Machine-learning estimates (not calculations).

ML-HSE run on TiTh₂Te₆ (space group P3̄1m) finished: high-frequency dielectric constant ε∞ = 10
ML-HSE run on LiSr4Fe3N6 (space group Im-3m) finished: high-frequency dielectric constant ε∞ = 6.7